Estimates from a network trained on simulations for materials that may not exist (not calculations)

Compound & Functional & Remark & Density [g/cm³] \\
\hline
Si$_{0.71}$P$_{0.24}$Hf$_{0.05}$O$_{2.12}$ glass & ML-r2SCAN+rVV10 & a learned potential made the glass & 2.55 \\
amorphous Mg60B32Ge8 oxide & ML-r2SCAN+rVV10 & a learned potential made the glass & 2.98 \\